Estimates, from a fitted model

For each compound: ML-estimated volume per atom [Å³]; ML-estimated Debye characteristic temperature [K]; ML-estimated enthalpy of formation from the elements [eV/atom]; ML-estimated modulus of elasticity [GPa]; ML-estimated bulk modulus [GPa]
monoclinic N<sub>2</sub>TeS<sub>2</sub>Cl<sub>2</sub> (P2<sub>1</sub>/c), 23.3 170 0.10 17.7 13.2
Ba<sub>0.06</sub>Sr<sub>0.94</sub>PbS<sub>3</sub>, 25.7 210 -1.10 52 41.7
STeIr, 19.95 280 -0.40 137 123
NaSrEuGe<sub>3</sub>O<sub>9</sub>, 13.89 400 -2.51 105 91
NaZn<sub>4</sub>P<sub>3</sub>O<sub>12</sub>, 12.18 450 -2.35 85 70
Cs<sub>4</sub>Mg<sub>2</sub>Mn<sub>3</sub>H<sub>14</sub>, 16.38 250 -0.26 36.4 21.8
KP<sub>2</sub>O<sub>5</sub>, 14.60 340 -2.45 42.3 28.0
LaNiSnH, 17.70 280 -0.68 98 85
Tb<sub>0.95</sub>Ce<sub>0.05</sub>, 32.1 160 -0.05 53 39.2
KSiS2, 26.0 240 -1.21 27.6 20.5
YbTm<sub>2</sub>IO<sub>4</sub>, 16.58 280 -3.53 115 87
BaLu<sub>6</sub>Si<sub>7</sub>O<sub>24</sub>, 12.86 450 -3.53 166 140
Ge5Au3, 19.03 210 -0.01 82 98
RbCrAs<sub>2</sub>O<sub>7</sub>, 14.26 380 -1.83 85 55
Tm<sub>3</sub>In<sub>5</sub>O<sub>12</sub>, 13.31 420 -2.71 178 165
NaCS<sub>2</sub>O<sub>8</sub>, 13.14 330 -1.57 31.0 21.0
Na<sub>4</sub>CdAs<sub>2</sub>, 27.7 230 -0.48 31.3 24.6
Ce<sub>3</sub>ZrAl<sub>6</sub>Si<sub>2</sub>Rh, 19.94 350 -0.75 139 93
Si<sub>2</sub>AgH<sub>7</sub>N<sub>6</sub>O, 9.69 350 -0.47 35.5 31.9
ScSI, 29.0 210 -1.86 41.4 24.2
TiAgC<sub>2</sub>O<sub>6</sub>, 11.09 380 -1.78 73 75
Ni5P3, 11.52 390 -0.53 164 176
C6H4N3Sb2O2, 13.43 230 -0.04 17.9 11.2
Ca<sub>2</sub>BrHO<sub>2</sub>, 16.33 330 -2.63 61 43.1